The following values are all machine-learning estimates of the named functional's results, rather than calculations or measurements. Some random noise has been added.

The predicted impurity-modified work of separation for an interface holding N at a dose of 1.4e15 cm^-2 between Hf(0001) and LiCl(001) (rock salt structure) (remark: not checked against measurements), using ML-r2SCAN, is about 0.1 J/m².
The entry for Ta(110) on B-type pentoxide-type Ta2O5(100) with C at 0.60 monolayer coverage trapped beneath the film (remark: this method failed a lab check: a work of adhesion's change between two substrates) records the ML-r2SCAN+rVV10 relaxed work of separation (cost per unit area of detaching the film, with the impurity on the more favourable face) as 1.3 J/m2.
The value we adopt for the ML-r2SCAN work of separation (relaxed separated slabs minus the joined interface, per unit area, with the impurity on its preferred side) of Ta(110) deposited over a sheet density of 3.3e14 Cl atoms per cm² on C-ended antiperovskite-type Ti3AlC(111) (remark: not checked against measurements) is 2.3 J/m2.
ML-r2SCAN puts the interfacial work of separation for a film of Be(0001) on B-ended NbB2(0001) (aluminium diboride structure) with 0.15 ML of F at the interface (remark: not checked against measurements) at 1.05 J/m2.
We consider Co-ended CoSi(111) (FeSi structure) covered first with 1.3e15 B atoms per square centimetre and then with W(110) (remark: not checked against measurements), for which the ML-r2SCAN interfacial work of separation is 3.1 J/m².
For the work of separation of a layer of Mg(0001) on a substrate of TiC(001) (rock salt structure) with F at a dose of 8.8e14 cm^-2 sandwiched between them (remark: not checked against measurements), ML-r2SCAN yields about 1.59 J/m².
Within ML-r2SCAN+rVV10, the work of adhesion (energy per area to part the interface into relaxed surfaces, leaving the impurity where the energy is lower) for the Pt(111)/rutile-type GeO2(110) boundary decorated with 1.3e15 C atoms per square centimetre (remark: this method failed a lab check: a work of adhesion's change between two substrates) comes to about 0.6 J/m2.
The entry for CoAl(110) deposited over Ti at 0.29 monolayer coverage on Mo-ended Mo3Si(001) (A15 structure) (remark: this method has passed no lab check, and failed one on pairs that react) records the ML-r2SCAN+rVV10 relaxed separation work (lower of the values for leaving the impurity on the film or on the substrate) as 3.1 J/m².
